1. Cs2 Cu1 Ga1 Rb2 Se2 Te2 (P4mm): ML-r2SCAN and r2SCAN+rVV10 highest polar longitudinal frequency 232 cm-1
2. Al2 As6 Ca5 (Pbam): ML-r2SCAN r2SCAN gap without the coupling 0.54 eV
3. As1 Ni1 Ru1 (F-43m): ML-r2SCAN mean interband ε2 from 800 to 2500 nm 25.3
4. Fr1 Mo2 O8 Rh1 (P-3m1): ML-HSE06 predicted band gap with spin-orbit coupling 3.34 eV
5. Fm-3m Ag(111)/P4/mbm Nb3Al2(110) interface: ML-r2SCAN+rVV10 contact potential -0.11 eV
6. Ir1 Ta5 Zn4 (Cmcm): ML-r2SCAN absorption of a small sphere in water (400 to 700 nm) 13.4 μm²/μm³
7. C4 Lu1 Rh4 (R-3m): ML-r2SCAN universal anisotropy index 1.67
8. In1 Mg2 O4 (P21/m): ML-r2SCAN electron polaron mass 1.90 m_e
9. Be3Se2S (Cc): ML-r2SCAN+rVV10 and r2SCAN largest clamped film e31f 0.210 C/m²
10. Ir2 Pd2 Rh2 Sc3 Zr3 (C2/c): ML-r2SCAN unscreened plasma energy of free electrons 3.03 eV
11. Cd1 Na1 Rb1 Te2 (Cmc21): ML-r2SCAN+rVV10 Young's modulus 28.1 GPa
12. Hg1 Li2 O1 S3 Si1 (Cm), at 300 K: ML-r2SCAN frequency below which heat is carried (50%) 32.8 cm-1